Estimates only: a machine-learned model predicted what each named method would give, and no value below is a calculation or measurement. Some random noise has been added.

The ML-estimated HSE06 value of the binding energy (positive if they attract) (between neutral defects) for a defect pair of an interstitial Au atom and an interstitial B atom in cubic diamond (C) is 3.0 eV.
Going by ML-estimated HSE06, the binding energy (positive if they attract) (between neutral defects) for C on Si's site next to interstitial Mo in Si2N2O (Cmc21) should be 3.9 eV.
For As on O's site next to interstitial Zn in rutile GeO2 (P42/mnm), the binding energy (positive if they attract) (between neutral defects) expected from ML-estimated HSE06 is about 1.7 eV.
The short answer is that the ML-estimated HSE06 E_bind for neutral pair from neutral constituents (positive if bound) for a defect pair of a Bi-for-Si substitution and a vanadium-for-Si substitution in 4H-silicon carbide (P6₃mc) is 0.6 eV.
With exchange and correlation described by ML-estimated HSE06, the pairing energy (energy cost of separating the pair) for neutral pair from neutral constituents for the V_Zr–Ti_Zr center in zircon-type ZrSiO4 is 0.3 eV.
For the pairing energy (energy released on pairing) for neutral pair from neutral constituents for a Fe–N defect pair (Fe(In)–N(P)) in zinc-blende indium(III) phosphide (F-43m), the ML-estimated HSE06 value is about -0.16 eV.
If ML-estimated HSE06 is used for gallium substituting for W and cadmium on the W sublattice in adjacent positions in the ML WS2 lattice, the resulting neutral binding energy (referenced to the two isolated neutral defects, positive if pairing is favoured) is about 1.09 eV.
Here the complex binding energy for neutral defects (positive means attraction) for Se on O's site next to interstitial Ag in bixbyite In2O3 (Ia-3) is given by ML-estimated HSE06 as about 0.0 eV.
The value we adopt for the ML-estimated HSE06 binding energy (positive if they attract) (between neutral defects) of a complex of the Ru interstitial and a substitutional Bi impurity at the N site in cubic boron nitride (BN) (F$\bar{4}$3m, #216) is 0.0 eV.
Next is a Zr–C defect pair (Zr_{i}–C_{As}) in cubic BAs (F-43m, no. 216), where ML-estimated HSE06 puts the binding energy (positive if they attract) (between neutral defects) at 2.3 eV.
Entry for Al substituting for Ce adjacent to Bi substituting for O in fluorite ceric oxide: ML-estimated HSE06 binding energy (positive if they attract) (between neutral defects) = 3.5 eV.
The table lists the ML-estimated HSE06 binding energy of the complex for neutral defects (positive = bound) for the (Te$_{O}$ + N$_{i}$) complex in bixbyite In$_{2}$O$_{3}$ (Ia$\bar{3}$) as 0.8 eV.
The ML-estimated HSE06 number for the binding energy (positive if they attract) (between neutral defects) of the Sr-Ta pair (Sr(Zn)–Ta(i)) in B4 ZnO is 0.93 eV.
For interstitial H next to interstitial Hf in rutile GeO2 (P42/mnm), the binding energy of the complex (neutral pair from neutral constituents, energy cost of separating the pair) expected from ML-estimated HSE06 is -0.3 eV.
The ML-estimated HSE06 result for the Eb for neutral pair from neutral constituents (energy cost of separating the pair) of a Sn_Si-Br_O pair in zircon-type HfSiO4 is 1.47 eV.
